Machine-learning estimates, not calculations

Q: What does ML-predicted HSE06 give for a nearest-neighbor pair of a Si atom at an interstitial site and a Co_i interstitial in silicon?
A: The binding energy of the neutral pair is 1.56 eV.

Q: What does surrogate HSE06 give for the Nb_Hf-Ti_Hf pair in monoclinic HfO2?
A: The binding energy (positive if they attract) (Nb_Hf(+1) + Ti_Hf(-1) → Nb_Hf–Ti_Hf(0)) is 0.34 eV.